Properties predicted by machine learning for materials that may not exist (not first-principles results)

Calculations on triclinic Hg3V2O6 [P-1] (at T = 300 K) with ML-DFT (r2SCAN) yield a lattice contribution to the thermal conductivity with 100 nm grains of 1.62 W m⁻¹ K⁻¹.